Predictions of a model fitted to DFT for real and hypothetical materials (not first-principles results):

When Hg7Cd5 (space group #12) is calculated with ML-DFT (r2SCAN), the estimated band gap is 0.00 eV.